# Predictions of a model fitted to DFT for real and hypothetical materials

ML-r2SCAN+rVV10 gives β-ZrMo2O8(001) with a cubic TiW(110) [bcc (110)] overlayer (remark: this method failed a lab check) an ideal work of separation of 3.58 J m-2.
ML-r2SCAN+D4 gives monoclinic HfZr3I4F12 (C2/m) a predicted band gap of 2.37 eV.
ML-r2SCAN+rVV10 with HSE06 band edges predicts that a Ti3C2Cl2 contact to 1L GaSe (remark: this method failed a lab check) has an n-type SBH of 1.24 eV.
ML-r²SCAN gives orthorhombic Y3Ho2S2N2F5 (Pna2_1) a high-frequency dielectric constant of 4.54.
ML-r²SCAN predicts that LaAgTe2 (P-421m) (at 300 K) has a κ_lat without phonon-isotope scattering of 0.86 W m⁻¹ K⁻¹.
ML-r2SCAN+rVV10 predicts that amorphous Si0.57B0.32Mg0.11O0.976N0.503 (remark: a learned potential made the glass) has a volumetric mass density of 2.42 g/cm3.
ML-r²SCAN gives cubic V6GeP (Pm-3) a plasma frequency of 3.34 eV.
ML-r2SCAN+rVV10 predicts that hexagonal GaN(10-10) with a tetragonal Ba2ZrO4(001) overlayer (remark: this method failed a lab check) has an ideal work of separation of 1.39 J m-2.
ML-r²SCAN predicts that trigonal Ti4Sb7Se17 (P3) has a plasma frequency of 0.74 eV.
ML-r2SCAN+rVV10 predicts that two-layer LaOI (remark: this method failed a lab check) has a W_sep of 0.257 J m-2.
ML-r²SCAN gives trigonal Ba3SrSb2O9 (P-3m1) a hole mass of 2.47 m_0.
ML-r²SCAN gives the gallium–niobium anti-site defect pair in hexagonal GaNb3O6 (P6_3/mcm) (charge: 0) a ΔE for site exchange of a nearby atom pair of 3.60 eV.
ML-r2SCAN+rVV10 with HSE06 band edges predicts that a tetragonal Ta2B(101) contact on tetragonal MgAs4(101) (remark: this method failed a lab check) has an n-type SBH of 0.63 eV.
ML-r²SCAN predicts that tetragonal Cr2NiRh (P4/mmm) has a formation enthalpy of -0.05 eV per atom.
ML-r2SCAN+U gives the (120) orthorhombic Fe2Ti8O19 surface (Amm2) a γ_surf of 0.94 J m-2.
ML-r²SCAN gives trigonal Li4Zn2P2S (P-3m1) a predicted band gap of 1.71 eV.